Rough figures, taken from calculations and perturbed at random

Task: estimate the approximate HSE06 result for an Y atom occupying a Hf lattice site neighboring a C atom occupying an O lattice site (Y_Hf–C_O) in HfO₂ (space group Pca2₁, no. 29) (remark: the host may rearrange around C_O–Y_Hf(+3); the host may rearrange around C_O(+4)).
Answer: complex binding energy (positive if bound) for C_O (q = +4) + Y_Hf (q = -1) -> (C_O-Y_Hf) (q = +3) 0.59 eV